Estimated by a model fitted to DFT

{"compound": "Ge", "space_group": "Fd-3m", "system": "Co_Ge–V_Ge pair carrying total charge +1, diamond-cubic", "method": "ML-predicted r2SCAN", "long-range migration barrier [eV]": 0.96}